# Machine-learning estimates for known or invented materials

ML-r²SCAN gives Zn4Cd2Te4SeS (P1) an electronic contribution to the dielectric constant from r2SCAN of 7.2.